# Output of a DFT surrogate for possibly hypothetical materials

- Ca8Cd8O15Te (P1, triclinic): ML-r2SCANh density 5.7 g/cm³
- Au3Sn4 (R-3m, rhombohedral): ML-DFT (r2SCAN) density 11 g/cm³
- Sc2ZrZn3 (P4/mmm, tetragonal): ML-DFT (r2SCAN) density 5.7 g/cm³
- ScRuIn (P-62m, hexagonal): ML-DFT (r2SCAN) density 7.8 g/cm³
- CrSnSe2 (Pmn21, orthorhombic): ML-DFT (r2SCAN) density 5.8 g/cm³
- Ca2Y11Cu4Ir3S6 (P-4m2): ML-DFT (r2SCAN) density 6.0 g/cm³
- ScB2C6 (Cmmm): ML-DFT (r2SCAN) density 2.6 g/cm³
- Mg4YHf3N8 (P-4m2, tetragonal): ML-DFT (r2SCAN) density 7.5 g/cm³
- In2ZrS5 (P-1, triclinic): ML-r2SCAN+rVV10 density 4.4 g/cm³
- Y11Pt4Zn9 (Cmmm, orthorhombic): ML-DFT (r2SCAN) density 7.4 g/cm³
- BiGeSe4 (P63/mmc, hexagonal): ML-r2SCAN+rVV10 density 6.2 g/cm³
- PdMnO4 (P2/c): ML-r2SCANh density 6.5 g/cm³